ML-r2SCAN with HSE06 band edges gives Zr3Ir on AlGaAs2(001) (remark: this method failed a lab check) an n-type Schottky barrier of 0.7 eV.
ML-r2SCAN with HSE06 band edges gives ZrZn2 deposited on 6H-SiC(000-1) (remark: this method failed a lab check) an n-type Schottky barrier of 1.4 eV.
ML-r2SCAN with HSE06 band edges predicts that AuPb2 deposited on AlGaN2(000-1) (remark: this method failed a lab check) has an n-type Schottky barrier of 3.0 eV.
ML-r2SCAN with HSE06 band edges predicts that NiSb2 deposited on Ge(110) (remark: this method failed a lab check) has an n-type Schottky barrier of 0.7 eV.
ML-r2SCAN with HSE06 band edges gives LaS deposited on diamond(111) (remark: this method failed a lab check) an n-type Schottky barrier of 3.9 eV.
ML-r2SCAN with HSE06 band edges predicts that TaSi2 deposited on F-terminated diamond(001) (remark: this method failed a lab check) has an n-type Schottky barrier of 1.3 eV.
ML-r2SCAN with HSE06 band edges predicts that Ni2B deposited on Si(001), with Mg segregated at the interface (remark: this method failed a lab check) has an n-type Schottky barrier of 0.5 eV.
ML-r2SCAN with HSE06 band edges gives Au5Sn on CdSe(0001) (remark: this method failed a lab check) an n-type Schottky barrier of 0.1 eV.
ML-r2SCAN with HSE06 band edges predicts that V2C deposited on Si(001), with Al segregated at the interface (remark: this method failed a lab check) has an n-type Schottky barrier of 0.5 eV.
ML-r2SCAN with HSE06 band edges predicts that Re2P deposited on ZnTe(001) (remark: this method failed a lab check) has an n-type Schottky barrier of 1.4 eV.
ML-r2SCAN with HSE06 band edges gives Mo3Ga on ZnO(0001) (remark: this method failed a lab check) an n-type Schottky barrier of -0.3 eV.
ML-r2SCAN with HSE06 band edges predicts that RhTe2 deposited on Ge(111) (remark: this method failed a lab check) has an n-type Schottky barrier of 0.6 eV.
ML-r2SCAN with HSE06 band edges predicts that TiPt8 deposited on β-Ga2O3(-201) (remark: this method failed a lab check) has an n-type Schottky barrier of 0.4 eV.
ML-r2SCAN with HSE06 band edges predicts that Y2C on SiGe(001) (remark: this method failed a lab check) has an n-type Schottky barrier of 0.3 eV.
ML-r2SCAN with HSE06 band edges gives Ti5Sn3 deposited on GaAs(001) (remark: this method failed a lab check) an n-type Schottky barrier of 0.6 eV.
ML-r2SCAN with HSE06 band edges predicts that Ni2B deposited on 3C-SiC(001) (remark: this method failed a lab check) has an n-type Schottky barrier of 0.6 eV.
ML-r2SCAN with HSE06 band edges predicts that TiAl2 deposited on β-Ga2O3(001) (remark: this method failed a lab check) has an n-type Schottky barrier of -0.1 eV.
ML-r2SCAN with HSE06 band edges gives TiSi2 deposited on O-terminated diamond(001) (remark: this method failed a lab check) an n-type Schottky barrier of 3.1 eV.
ML-r2SCAN with HSE06 band edges gives LuSi deposited on ZnTe(001) (remark: this method failed a lab check) an n-type Schottky barrier of 1.0 eV.
ML-r2SCAN with HSE06 band edges predicts that Nb4N5 deposited on diamond(001) (remark: this method failed a lab check) has an n-type Schottky barrier of 4.3 eV.
ML-r2SCAN with HSE06 band edges predicts that PtSn on Ge(001) (remark: this method failed a lab check) has an n-type Schottky barrier of 0.7 eV.
ML-r2SCAN with HSE06 band edges gives ZrIr2 on ZnO(10-10) (remark: this method failed a lab check) an n-type Schottky barrier of -0.3 eV.
ML-r2SCAN with HSE06 band edges gives WRh3 on Ge(110) (remark: this method failed a lab check) an n-type Schottky barrier of 0.6 eV.
ML-r2SCAN with HSE06 band edges predicts that MgCu2 on 3C-SiC(001) (remark: this method failed a lab check) has an n-type Schottky barrier of 0.5 eV.
ML-r2SCAN with HSE06 band edges predicts that Rh deposited on diamond(001) (remark: this method failed a lab check) has an n-type Schottky barrier of 4.4 eV.
ML-r2SCAN with HSE06 band edges gives Ca5Ge3 deposited on Si(110), with Cl segregated at the interface (remark: this method failed a lab check) an n-type Schottky barrier of 0.7 eV.
ML-r2SCAN with HSE06 band edges gives MoN deposited on CdS(10-10) (remark: this method failed a lab check) an n-type Schottky barrier of 0.3 eV.
ML-r2SCAN with HSE06 band edges gives RhO2 deposited on 3C-SiC(110) (remark: this method failed a lab check) an n-type Schottky barrier of 1.0 eV.
ML-r2SCAN with HSE06 band edges gives RuAl deposited on Ge(110) (remark: this method failed a lab check) an n-type Schottky barrier of 0.6 eV.
ML-r2SCAN with HSE06 band edges gives Hf2Ga3 on BP(001) (remark: this method failed a lab check) an n-type Schottky barrier of 1.0 eV.
ML-r2SCAN with HSE06 band edges gives VNi3 on InAs(110) (remark: this method failed a lab check) an n-type Schottky barrier of -0.5 eV.
ML-r2SCAN with HSE06 band edges gives LaCu2 deposited on Si(110), with Au segregated at the interface (remark: this method failed a lab check) an n-type Schottky barrier of 0.5 eV.